Estimates from a network trained on simulations.

V3Pd/4H-SiC(0001) Schottky junction by ML-r²SCAN with HSE06 band edges (remark: this method failed a lab check) -> Ec − EF at the interface 0.97 eV